Predictions of a model fitted to DFT (not first-principles results):

With ML-DFT-r2SCAN, we obtain for monoclinic Y3Ti4Cu4Pd10Au2 (P2/c) a density of states at the Fermi level of 0.48 per eV per atom.

With ML-DFT-r2SCAN, we obtain for AgNi5Sb (P1) a density of states at the Fermi level of 0.8 per eV per atom.